Surrogate-model predictions

crystal	case	functional	remark	acceptor level (−1/0) below E<sub>c</sub> [eV]
baddeleyite-type hafnium dioxide	pair made of an aluminum atom occupying a hafnium lattice site and a cadmium atom occupying a hafnium lattice site	estimated HSE06	shallow levels aren't counted	4.82